Output of a DFT surrogate (not first-principles results).

AuSc<sub>4</sub>N<sub>3</sub> (P6<sub>3</sub>/mmc) / ML-r²SCAN / elastic shear modulus: 89 GPa
Be8In8MoSi7N24 (P1) / ML-r²SCAN / elastic shear modulus: 107 GPa